Surrogate-model predictions

estimated r2SCAN+rVV10 run on Hf-terminated orthorhombic perovskite-type SrHfO3(010)/Ca(001) interface (remark: this method failed a lab check: a work of adhesion's change between two substrates) finished: interfacial work of separation = 1.08 J/m^2
estimated r2SCAN+rVV10 run on PdGe(111) on a Mn5Ge3(10-10) substrate finished: interfacial work of separation = 2.25 J/m^2
estimated r2SCAN+rVV10 run on litharge-type PbO(001)/Cu(001) interface (remark: this method failed a lab check: a work of adhesion's change between two substrates) finished: interfacial work of separation = 0.85 J/m^2
estimated r2SCAN+rVV10 run on Rh2P(100) on a Cs2TeBr6(100) substrate (remark: this method failed a lab check: work of separation) finished: interfacial work of separation = 0.54 J/m^2
estimated r2SCAN+rVV10 run on Pm-3m LaPb3(110) on I41md TaP(001) finished: interfacial work of separation = 2.82 J/m^2
estimated r2SCAN+rVV10 run on RuB2(110) on a SrTiO3(100) substrate (remark: this method failed a lab check: work of separation) finished: interfacial work of separation = 1.62 J/m^2
estimated r2SCAN+rVV10 run on NdSb(100) on a CaS(100) substrate (remark: this method failed a lab check: work of separation) finished: interfacial work of separation = 0.42 J/m^2
estimated r2SCAN+rVV10 run on IrSi(010) on a HfSe2(0001) substrate (remark: this method failed a lab check: work of separation) finished: interfacial work of separation = 0.78 J/m^2
estimated r2SCAN+rVV10 run on Ca2Ta2O7(100) on a LiF(100) substrate finished: interfacial work of separation = 0.3 J/m^2
estimated r2SCAN+rVV10 run on Li2PdO2(011) on a CuBS2(103) substrate finished: interfacial work of separation = 0.78 J/m^2
estimated r2SCAN+rVV10 run on C2/m Nb2Se(100) on P63/m Nb3S4(10-10) finished: interfacial work of separation = 2.17 J/m^2
estimated r2SCAN+rVV10 run on Sr3V2O8(01-12) on an Ag4SiO4(101) substrate finished: interfacial work of separation = 0.92 J/m^2